A fitted model's guesses for real and hypothetical materials (not simulated directly):

With ML-r2SCAN+rVV10, we obtain for amorphous B54H15N20C11 at 2.322 g/cm³ (remark: a learned potential made the glass) a Young's modulus (Y) of 277 GPa.

Calculations on amorphous (Na2O)0.325(Ga2O3)0.298(Al2O3)0.132(SiO2)0.246 with ML-r2SCAN+rVV10 (remark: a learned potential made the glass) yield a Young's modulus (Y) of 67 GPa.